Estimates, from a fitted model

# ML-estimated band-gap energy [eV]
Dy3 H12 Ir2: 2.05
CuFe1.2Ni0.8AlTe4: 0.83
F2 O6 S2 Sr1 (P21/c, monoclinic): 8.18
Br1 C1 Cs1 O3 Pb1: 3.84
Ba0.02Eu0.98Cd2Sb2: 0.50
Cu0.92InAg0.08SnSe4: 1.02
Ga12 Ge1 O20: 4.90
TlGa11Te2As8P2: 1.25
PH56C24I9N4: 2.64
Ti0.4Ce0.6O2: 2.96
Li1 Si3: 0.86
Cd1 O3 Zr1 (R3c, rhombohedral): 4.29
CdSi2I4: 2.33
K1 O6 W2 Y1: 0.87
Tl8Ge0.99Si0.01Se6: 0.96
Cd1 Ge1 K1 S4: 2.98